Properties predicted by machine learning for known or invented materials.

At the ML-r2SCAN, quasi-harmonic to first order level, Ni$_{2}$RhZn$_{2}$ (space group C2/m) shows a mean linear thermal expansion at 300 K by r2SCAN of 12.6 10⁻⁶/K.
According to ML-r2SCAN, quasi-harmonic to first order, Na3POSe3 (space group Cmc21) has a mean linear thermal expansion at 300 K by r2SCAN of 27.0 10⁻⁶/K.
According to ML-r2SCAN, quasi-harmonic to first order, As$_{4}$Au$_{3}$Dy$_{3}$ (space group P$\bar{4}$3m) has a mean linear thermal expansion at 300 K by r2SCAN of 14.7 10⁻⁶/K.
At the ML-r²SCAN level, Li4BaP2 (space group R-3m) shows a mean linear thermal expansion at 300 K of 22.1 ppm/K.
According to ML-r²SCAN, BaFeO$_{9}$Si$_{3}$ (space group Ama2) has a mean linear thermal expansion at 300 K of 5.0 ppm/K.
According to ML-r²SCAN, Pt$_{3}$Ti (space group Pm$\bar{3}$m) has a mean linear thermal expansion at 300 K of 9.5 ppm/K.
At the ML-r2SCAN, quasi-harmonic to first order level, O$_{8}$Pr$_{2}$TaV (space group C2) shows a mean linear thermal expansion at 300 K by r2SCAN of 10.0 10⁻⁶/K.
At the ML-r2SCAN, quasi-harmonic to first order level, FeNi$_{2}$Rh$_{5}$ (space group I4/mmm) shows a mean linear thermal expansion at 300 K by r2SCAN of 10.1 10⁻⁶/K.
At the ML-r2SCAN+rVV10, quasi-harmonic to first order level, In$_{2}$O$_{6}$Sr$_{3}$ (space group I4/mmm) shows a mean linear thermal expansion at 300 K by r2SCAN of 12.4 10⁻⁶/K.
According to ML-r²SCAN, Sc2NiB6 (space group Pbam) has a mean linear thermal expansion at 300 K of 6.9 ppm/K.
According to ML-r2SCAN+U, NiO$_{12}$Sn$_{2}$Tl$_{4}$Zn (space group Pnnm) has a mean linear thermal expansion at 300 K of 8.1 ppm/K.
At the ML-r2SCAN, quasi-harmonic to first order level, Co$_{5}$FeGa$_{6}$ (space group Immm) shows a mean linear thermal expansion at 300 K by r2SCAN of 12.1 10⁻⁶/K.
According to ML-r2SCAN, quasi-harmonic to first order, Ta3AsC (space group Cmcm) has a mean linear thermal expansion at 300 K by r2SCAN of 6.8 10⁻⁶/K.
According to ML-r²SCAN, chromium(IV) oxide (space group P4$_{2}$/mnm) has a mean linear thermal expansion at 300 K of 5.8 ppm/K.
According to ML-r2SCAN+U, BaBiKO$_{6}$W (space group P2$_{1}$/m) has a mean linear thermal expansion at 300 K of 13.3 ppm/K.
At the ML-r²SCAN level, GeP$_{8}$Si$_{3}$Zn$_{4}$ (space group I$\bar{4}$2d) shows a mean linear thermal expansion at 300 K of 5.5 ppm/K.
According to ML-r2SCAN, quasi-harmonic to first order, VNi3Pt4 (space group I4/mmm) has a mean linear thermal expansion at 300 K by r2SCAN of 10.3 10⁻⁶/K.
At the ML-r2SCAN, quasi-harmonic to first order level, CrN$_{2}$Si$_{3}$ (space group P6$_{3}$/mmc) shows a mean linear thermal expansion at 300 K by r2SCAN of 5.1 10⁻⁶/K.
According to ML-r2SCAN, quasi-harmonic to first order, ZrYAs (space group P4/nmm) has a mean linear thermal expansion at 300 K by r2SCAN of 9.2 10⁻⁶/K.
At the ML-r²SCAN level, MnN$_{2}$Ti (space group P$\bar{3}$m1) shows a mean linear thermal expansion at 300 K of 11.2 ppm/K.
At the ML-r²SCAN level, AlFe$_{4}$Sb$_{2}$Ta$_{3}$ (space group R32) shows a mean linear thermal expansion at 300 K of 7.2 ppm/K.
At the ML-r2SCAN+U level, LaAsO4 (space group C2/m) shows a mean linear thermal expansion at 300 K of 4.4 ppm/K.
At the ML-r²SCAN level, Ba$_{4}$O$_{4}$Sr (space group I4mm) shows a mean linear thermal expansion at 300 K of 15.8 ppm/K.
At the ML-r2SCAN+U level, Sr2Mo3O8 (space group P63mc) shows a mean linear thermal expansion at 300 K of 5.0 ppm/K.